Surrogate-model predictions

Q: What does surrogate r2SCAN+rVV10 give for P4/nmm BiOF(001) on P21/c NdS2(100)?
A: The work of separation is 0.7 J/m^2.

Q: What does surrogate r2SCAN+rVV10 give for Si2CN4(100) on top of Sr3GeO(010)?
A: The work of separation is 1.7 J/m^2.

Q: What does surrogate r2SCAN+rVV10 give for CaPtO3(011) on top of RuAl2(001)?
A: The work of separation is 2.8 J/m^2.

Task: estimate the surrogate r2SCAN+rVV10 result for palladium(100) on top of dysprosium dihydride (111).
Answer: work of separation 3.3 J/m^2

Q: What does surrogate r2SCAN+rVV10 give for titanium disilicide (001) [Cmcm] on top of LaRh(001)?
A: The work of separation is 2.6 J/m^2.

Q: What does surrogate r2SCAN+rVV10 give for copper monotelluride (001) on top of holmium arsenide (100)?
A: The work of separation is 0.5 J/m^2.

Q: What does surrogate r2SCAN+rVV10 give for tungsten diboride (10-12) on top of potassium chloride (100) (remark: this method failed a lab check: work of separation)?
A: The work of separation is 0.6 J/m^2.

Task: estimate the surrogate r2SCAN+rVV10 result for tantalum diboride (0001) on top of hafnium(10-10).
Answer: work of separation 6.7 J/m^2

Q: What does surrogate r2SCAN+rVV10 give for iron diselenide (101) on top of monoclinic alumina(100)?
A: The work of separation is 0.4 J/m^2.

Q: What does surrogate r2SCAN+rVV10 give for the dimolybdenum carbide (110)–Cu3Au(111) interface (remark: this method has passed no lab check, and failed one on pairs that react)?
A: The work of separation is 3.3 J/m^2.

Task: estimate the surrogate r2SCAN+rVV10 result for P-62m Pd2Si(10-10) on C2 Ni5Ge3(100).
Answer: work of separation 3.4 J/m^2

Q: What does surrogate r2SCAN+rVV10 give for P63/mmc PtSn(10-10) on P63/mmc MoTe2(0001) (remark: this method failed a lab check: work of separation)?
A: The work of separation is 0.5 J/m^2.